# Values estimated by a neural network for possibly hypothetical materials (not simulated directly)

[ML-r²SCAN+rVV10 with HSE06 band edges] 1L-PdSe2/IrO2(110) interface (remark: this method failed a lab check): Schottky barrier to the conduction band = 1.27 eV
[ML-r²SCAN with HSE06 band edges] strontium molybdate (I4_1/a, tetragonal), Na-on-Sr substitution (remark: further charges may be stable): (+/0) charge transition level above the VBM = 0.76 eV
[ML-DFT-r2SCAN] CsRbGa2As2O7 (Imm2, orthorhombic): hole mass = 4.6 m_e
[ML-r²SCAN+rVV10] AcSeBr (P2_1/c, monoclinic): r2SCAN-BTE orientationally averaged lattice thermal conductivity at room temperature in the isotopically pure limit = 1.16 W/m·K
[ML-DFT-r2SCAN] Ti2Fe9Co3Ni9Ir (C2/m, monoclinic): plasma energy = 3.58 eV
[ML-r²SCAN+rVV10] tungsten hexafluoride (R-3, rhombohedral): hole mass = 17.3 m_e
[ML-DFT-r2SCAN] amorphous Se-Ti-As (32 at.% Ti and 27 at.% As, balance Se) (remark: a learned potential made the glass): total dielectric constant (electronic + ionic) = 20.7
[ML-DFT-r2SCAN] La2AgRh3Si4 (C2/m): predicted VBM–CBM gap = 0.00 eV